Estimates for ideal, clean interfaces

According to ML-predicted r2SCAN+rVV10, Immm Li2PdO2(011) on P42/mnm SnO2(101) has a work of interfacial separation of 1.48 J/m2.
According to ML-predicted r2SCAN+rVV10, Bi2Ru2O7 (111)/ε-GaSe (0001) (remark: this method failed a lab check: work of separation) has a work of interfacial separation of 0.61 J/m2.
According to ML-predicted r2SCAN+rVV10, SrTiO3 (110)/NaBr (100) has a work of interfacial separation of 0.41 J/m2.
According to ML-predicted r2SCAN+rVV10, Pt2Si (100)/SiS2 (010) (remark: this method failed a lab check: work of separation) has a work of interfacial separation of 0.44 J/m2.